Throughout this document, values are a machine-learned model's estimates of what the named functional would produce, not calculations or measurements. Some random noise has been added.

For the work of separation (relaxed, with the impurity staying on whichever surface gives the lower energy) for Ta(110) in contact with δ-MoN-type MoN(10-10) across an interface containing 0.56 ML of Mg (remark: this method has passed no lab check, and failed one on pairs that react), the ML-estimated r2SCAN+rVV10 value is 2.20 J/m2.
The binding energy (energy released when two neutral defects form a neutral pair) that ML-estimated HSE06 assigns to Ru at a site normally held by Ge next to a single Zn interstitial in germanium is 1.6 eV.
Here the film-substrate work of separation (including relaxation, with the impurity remaining on the surface where it is more stable) for Au(001) deposited over H at a dose of 1.1e15 cm^-2 on Ru-ended caesium chloride-type RuSi(111) (remark: not checked against measurements) is given by ML-estimated r2SCAN as about 1.2 J/m2.
Result for an extra Hf atom between lattice sites as a nearest neighbour of Nb at an interstitial site in SiGe, ordered as zinc blende (the real alloy is random), ML-estimated HSE06 level, defect-pair binding energy (all species neutral, positive for attraction): 1.2 eV.
The ML-estimated HSE06 value of the pairing energy (isolated neutral defects minus neutral pair, positive if bound) for hafnon, HfSiO4 with one In atom in place of a host Si atom sitting right next to Mn substituting for Hf is 1.1 eV.
For the binding energy (drop in energy from two distant neutral defects to one neutral pair) for a pair of adjacent defects in LaAlO3 comprising one Sb atom in place of a host La atom and one Zn atom in an interstitial position, the ML-estimated HSE06 value is 3.3 eV.
In the case of the Rh(001)/SnO2(110) (rutile structure) stack with 4.7 B atoms per square nanometre between the layers (remark: not checked against measurements), the relaxed work of separation (impurity left on the energetically preferred surface) from ML-estimated r2SCAN is about 1.3 J/m2.
For the nearest-neighbour configuration of a single Nb atom replacing Zn and a single Cr interstitial in wurtzite ZnO, the defect binding energy (pair and separate parts all uncharged, positive means bound) expected from ML-estimated HSE06 is 0.47 eV.
